Surrogate-model predictions

At the ML-r²SCAN+rVV10 level, a film of PtGe$_2$(110) on TmTl(110) shows a work of separation of 2.11 J/m2.
At the ML-r²SCAN+rVV10 level, I4/mmm NbGa3(001) on P6422 TaSi2(10-10) shows a work of separation of 3.11 J/m2.
At the ML-r²SCAN+rVV10 level, a film of Ni$_3$Se$_2$(10$\bar{1}$1) on RbI(100) (remark: this method failed a lab check: work of separation) shows a work of separation of 0.28 J/m2.
According to ML-r²SCAN+rVV10, a film of CrB$_4$(101) on Tb(10$\bar{1}$0) has a work of separation of 3.79 J/m2.
At the ML-r²SCAN+rVV10 level, a film of PrPt$_2$(110) on Ti$_5$Al$_2$C$_3$(0001) shows a work of separation of 4.08 J/m2.
At the ML-r²SCAN+rVV10 level, P-3m1 Ta2C(10-10) on Cmcm Zr3AlN(021) shows a work of separation of 5.26 J/m2.
At the ML-r²SCAN+rVV10 level, P-6m2 TaN(10-11) on R-3m KTbS2(10-14) (remark: this method failed a lab check: work of separation) shows a work of separation of 1.98 J/m2.
At the ML-r²SCAN+rVV10 level, a film of RbMnF$_3$(100) on CaSe(100) shows a work of separation of 1.11 J/m2.
According to ML-r²SCAN+rVV10, a film of SnS$_2$(0001) on MgCN$_2$(01$\bar{1}$2) has a work of separation of 0.34 J/m2.
At the ML-r²SCAN+rVV10 level, a film of HfB$_{12}$(100) on LaRh$_2$(110) shows a work of separation of 3.81 J/m2.
At the ML-r²SCAN+rVV10 level, a film of VB(010) on AgInO$_2$(01$\bar{1}$2) (remark: this method failed a lab check: work of separation) shows a work of separation of 2.73 J/m2.
At the ML-r²SCAN+rVV10 level, P42/mnm MoO2(001) on P63/mmc Hf(10-10) shows a work of separation of 4.28 J/m2.
At the ML-r²SCAN+rVV10 level, P-6m2 WC(10-11) on Fddd TiGe2(010) shows a work of separation of 3.19 J/m2.
According to ML-r²SCAN+rVV10, a film of Ta$_2$N(11$\bar{2}$$\bar{1}$) on VTc(110) has a work of separation of 4.69 J/m2.
According to ML-r²SCAN+rVV10, a film of VTc(111) on BiI$_3$(01$\bar{1}$2) (remark: this method failed a lab check: work of separation) has a work of separation of 2.29 J/m2.
At the ML-r²SCAN+rVV10 level, I4/mcm Hf2Si(101) on Im-3m W(110) shows a work of separation of 4.24 J/m2.
According to ML-r²SCAN+rVV10, Pb(001) on SrMoO4(001) (scheelite structure) (remark: this method failed a lab check: a work of adhesion's change between two substrates) has a work of separation of 0.32 J/m2.
According to ML-r²SCAN+rVV10, a film of PaAs(100) on Pd(110) has a work of separation of 4.05 J/m2.
At the ML-r²SCAN+rVV10 level, a film of Ir$_4$Si$_5$(001) on TlCl(110) (remark: this method failed a lab check: work of separation) shows a work of separation of 0.94 J/m2.
According to ML-r²SCAN+rVV10, P4/nmm BaHfN2(001) on Fm-3m CsF(110) has a work of separation of 0.6 J/m2.
According to ML-r²SCAN+rVV10, a film of Ti$_3$Ge(110) on Ra(110) has a work of separation of 1.36 J/m2.
At the ML-r²SCAN+rVV10 level, a film of BaNbO$_3$(110) on ScAl$_3$(110) shows a work of separation of 2.18 J/m2.
At the ML-r²SCAN+rVV10 level, the orthorhombic Ag₂BaSnSe₄(001)/cubic RbHgF₃(100) interface shows a work of separation of 1.06 J/m2.
According to ML-r²SCAN+rVV10, a film of ScGe$_2$(021) on Si(110) (remark: this method failed a lab check: work of separation) has a work of separation of 2.08 J/m2.